Neural-network predictions for materials that may not exist

| Formula | Space group | Functional | Result |
|---|---|---|---|
| Ti₁₆AlInPt₂Rh₂ | P3̄m1, #164 | ML-DFT-r2SCAN | interband ε2 (0.75 eV) 58 |
| BaZnF₄(110)/HfGeO₄(001) heterojunction, lattice match 2 | - | ML-r2SCAN+rVV10 with HSE06 band edges | conduction offset (film less substrate) 0.40 eV |
| SnMo₄WO₁₄ | P2/c, #13 | ML-r2SCAN+rVV10 shifted to the HSE06 gap | birefringence at 589 nm 0.54 |
| TiBi₂C₂O₉ | P2/c, #13 | ML-r2SCAN shifted to the HSE06 gap | Abbe number 21.7 |